These calculated values have been blurred a little, so none is exact

- monoclinic HfO2 (space group P21/c), nearest-neighbour configuration of Y on the Hf sublattice and one Ti atom in place of a host Hf atom: approximate HSE06 complex binding energy for total charge -1 0.35 eV